Machine-learning estimates, not calculations

{"compound": "film of Ta5B6(010) on LiH(100)", "method": "ML-r2SCAN+rVV10", "remark": "this method failed a lab check: work of separation", "ideal work of separation (W_sep) [J/m²]": 1.42}
{"compound": "film of NdTe(100) on La10Si8O3(10-10)", "method": "ML-r2SCAN+rVV10", "ideal work of separation (W_sep) [J/m²]": 1.24}
{"compound": "film of LiPb(10-11) on CuGaS2(101)", "method": "ML-r2SCAN+rVV10", "remark": "this method failed a lab check: work of separation", "ideal work of separation (W_sep) [J/m²]": 1.28}
{"compound": "film of AuSn(10-10) on Ni3Se2(10-11)", "method": "ML-r2SCAN+rVV10", "ideal work of separation (W_sep) [J/m²]": 1.04}